According to ML-r²SCAN+rVV10, La₆NiSb₂ (lanthanum nickel antimonide) (space group P-62m, hexagonal) has a C44 of 27.5 GPa. According to ML-r²SCAN, the Ni-Rh-Al compound NiRh₂Al₈ (space group Immm, orthorhombic) has a C44 of 86.7 GPa.